Estimated by a model fitted to DFT

We ran ML-HSE on a native oxygen interstitial complexed with a substitutional calcium impurity at the silicon site in alpha-quartz silicon dioxide [P3$_2$21] and found that its E$_{bind}$ (neutral defects, positive if bound) is 2.58 eV. We ran ML-estimated HSE on sodium in an interstitial position complexed with a substitutional copper impurity at the gallium site in wurtzite gallium(III) nitride and found that its E$_{bind}$ (neutral defects, positive if bound) is 3.34 eV. We ran estimated HSE on chromium in an interstitial position complexed with substitutional chlorine in diamond cubic silicon and found that its E$_{bind}$ (neutral defects, positive if bound) is 1.61 eV. When a substitutional oxygen impurity at the silicon site complexed with a substitutional arsenic impurity at the carbon site in 4H-silicon carbide [P6$_3$mc] is calculated with ML-HSE, the E$_{bind}$ (($\mathrm{As_{C}}$–$\mathrm{O_{Si}}$) (q = 0) from $\mathrm{As_{C}}$ (q = +1) + $\mathrm{O_{Si}}$ (q = -1), positive if bound) is 2.5 eV. When hydrogen in an interstitial position complexed with a substitutional silicon impurity at the oxygen site in ferroelectric orthorhombic hafnium dioxide is calculated with estimated HSE, the E$_{bind}$ (($\mathrm{Si_{O}}$–$\mathrm{H_{i}}$) (q = +5) from $\mathrm{Si_{O}}$ (q = +4) + $\mathrm{H_{i}}$ (q = +1), positive if bound) is -0.02 eV. When Ca on Al's site next to Sc on Al's site in wurtzite AlN [P63mc] is calculated with surrogate HSE, the E$_{bind}$ (($\mathrm{Ca_{Al}}$–$\mathrm{Sc_{Al}}$) (q = -1) from $\mathrm{Ca_{Al}}$ (q = -1) + $\mathrm{Sc_{Al}}$ (q = 0), positive if bound) is -0.04 eV. We ran ML-HSE on a substitutional carbon impurity at the oxygen site complexed with a substitutional aluminum impurity at the zinc site in B4 zinc(II) oxide and found that its E$_{bind}$ (neutral defects, positive if bound) is 1.22 eV. We ran ML-predicted HSE on a substitutional nickel impurity at the gallium site complexed with a substitutional indium impurity at the gallium site in β-gallia and found that its E$_{bind}$ (($\mathrm{In_{Ga}}$–$\mathrm{Ni_{Ga}}$) (q = 0) from $\mathrm{In_{Ga}}$ (q = 0) + $\mathrm{Ni_{Ga}}$ (q = 0), positive if bound) is -0.01 eV.